Formula & Symmetry & Theory & Result \\
\hline
Mn$_{2}$Ni$_{4}$P$_{3}$Ru$_{3}$Rh$_{5}$ & P3m1, #156 & ML-DFT (r2SCAN) & plasma frequency 2.65 eV \\
Ga2SbSe & I41/amd & an ML model of the bands' velocities (r2SCAN, with PBEsol's spin-orbit correction) & Drude plasma frequency calculated with r2SCAN 5.19 eV \\
Rh$_{6}$Cr$_{5}$Sb & C2/m, #12 & ML-DFT (r2SCAN) & Drude plasma frequency calculated with r2SCAN 2.50 eV \\
Ga$_{3}$TiSi$_{2}$ & Cmmm, #65 & ML-DFT (r2SCAN) & plasma frequency 5.06 eV \\